Throughout this document, values are a machine-learned model's estimates of what the named functional would produce, not calculations or measurements. Some random noise has been added.

This section concerns Cr (110) on Ta2O5 (111) with chlorine at 1/2 monolayer coverage where the two meet (remark: not checked against measurements), whose relaxed film-substrate work of separation in ML-r2SCAN is 0.1 J/m2.
Result for a Sb substitutional on Mo paired with a Bi substitutional on S in 2H-molybdenum disulfide (P6₃/mmc), ML-HSE06 level, binding energy (positive if they attract) (between neutral defects): 0.49 eV.
The ML-r2SCAN functional places the relaxed work of separation for NiAl (110)/VSi-terminated V3Si (001) with a sheet density of 3.1e14 fluorine atoms per cm² between film and substrate (remark: not checked against measurements) at 1.8 J/m2.
In the ML-HSE06 description of a defect pair of a C interstitial and an interstitial Nb atom in 4H-silicon carbide, the pair binding energy for neutral pair from neutral constituents (positive = bound) is 3.00 eV.
For the Mg_Ge–Br_Ge complex in zinc-blende Si0.5Ge0.5 (chemically ordered alloy), ML-HSE06 gives the binding energy (positive if they attract) (between neutral defects) as 1.7 eV.
ML-HSE06 neutral-pair binding energy (positive when the pair is more stable than its separate neutral parts) for the Mg_W substitutional defect with one scandium atom in place of a host W atom as its nearest neighbour in WSe2 monolayer: about 1.2 eV.
In the case of the Cu (001)/V2C (111) junction incorporating 1.1e15 fluorine atoms per square centimetre (remark: not checked against measurements), the relaxed work of separation (impurity left on the energetically preferred surface) from ML-r2SCAN is 0.2 J/m2.
For the binding energy (positive if they attract) (between neutral defects) for the W_{i}–F_{Si} pair in zincblende Si0.5Ge0.5 (ordered alloy phase), the ML-HSE06 value is about 2.41 eV.
The solute segregation energy (energy with the dopant at its preferred interface site less that with it in the semiconductor) obtained with ML-r2SCAN for Ni3Sb on Si (111) with the germanium-on-Si substitution at the interface (remark: an idealized interface) is -0.19 eV.
